Crystal, Space group, Method, Interband ε2 (5 eV)
BaGe9Bi2, R-3m, ML-r2SCAN, 8.13